{"formula": "amorphous GaSiSbTe (atomic ratio Ga:Si:Sb:Te = 18:41:3:38)", "xc": "ML-r2SCAN+rVV10", "remark": "a learned potential made the glass", "per-atom formation energy [eV/atom]": 0.01}
{"formula": "Ga₇InO₁₂", "sg": "P1̄, No. 2", "case": "O-site N (N_O)", "xc": "ML-r2SCAN with HSE06 band edges", "remark": "further charges may be stable", "(−/0) CTL above the VBM [eV]": 1.82}
{"formula": "CuNiZr", "sg": "Cmcm, No. 63", "xc": "ML-DFT-r2SCAN", "Drude plasma frequency [eV]": 4.44}
{"formula": "Mg3Nb on amorphous Al2O3", "xc": "ML-DFT-r2SCAN", "remark": "a learned potential made the glass", "unrelaxed work of separation [J/m²]": 1.59}
{"formula": "MoPbS₄", "sg": "Cmm2, No. 35", "case": "interstitial Mo (Moᵢ), growth conditions giving the lowest defect formation energy", "xc": "ML-r2SCAN+rVV10 with HSE06 band edges", "remark": "further charges may be stable", "defect formation enthalpy with the Fermi energy at midgap [eV]": 2.48}
{"formula": "YIn₀.₇₅Al₀.₂₅O₃–PbTi₀.₅Hf₀.₅O₃ heterointerface (substrate: CaZr₀.₇₅Ti₀.₂₅O₃(001))", "xc": "an ML model of a dielectric-dependent hybrid + SOC", "remark": "this method failed a lab check", "conduction-band edge of PbHf₀.₅Ti₀.₅O₃ above that of YAl₀.₂₅In₀.₇₅O₃ [eV]": -1.31}
{"formula": "TiBa₂S₄", "sg": "P2₁/m, No. 11", "case": "Ti-site Nb (Nb_Ti)", "xc": "ML-DD-RSH-CAM", "remark": "further charges may be stable", "(0/+) CTL above the VBM [eV]": 2.88}
{"formula": "Cd(0001)/Sc₂O₃(110) (bixbyite type)", "xc": "ML-r2SCAN+rVV10 with HSE06 band edges", "electron injection barrier [eV]": 2.18}
{"formula": "In₄SrO₇", "sg": "Cmcm, No. 63", "case": "(130) slab", "xc": "ML-DFT-r2SCAN", "ionization potential [eV]": 5.12}
{"formula": "Fe₆RuB₂", "sg": "Immm, No. 71", "xc": "ML-DFT-r2SCAN", "Drude plasma frequency [eV]": 3.17}
{"formula": "Fm-3m HfN(100) on Pmn21 Cu2CdSiS4(110)", "xc": "ML-r2SCAN+rVV10 with HSE06 band edges", "remark": "this method failed a lab check", "electron injection barrier [eV]": 0.50}
{"formula": "RuAg₂RaF₈", "sg": "P2/m, No. 10", "xc": "ML-DFT-r2SCAN", "electron band mass [m_e]": 32}
{"formula": "Ga₆Cd₃Sr₃Se₁₄", "sg": "P2₁, No. 4", "xc": "ML-r2SCAN+rVV10", "bulk modulus B_0 [GPa]": 40.3}
{"formula": "1L MoS₂ contacted by Ti₂CCl₂", "xc": "ML-r2SCAN+rVV10 with HSE06 band edges", "remark": "this method failed a lab check", "electron injection barrier [eV]": 0.56}
{"formula": "Gd₂Ti₂O₇(100)/CdP₂(010) stack", "xc": "ML-r2SCAN+rVV10 with HSE06 band edges", "remark": "4f levels left out", "valence-band edge of Gd₂Ti₂O₇ above that of CdP₂ [eV]": -2.97}
{"formula": "TaSi₂ deposited on Cd₂SeTe(001)", "xc": "ML-r2SCAN with HSE06 band edges", "remark": "this method failed a lab check", "electron injection barrier [eV]": 0.03}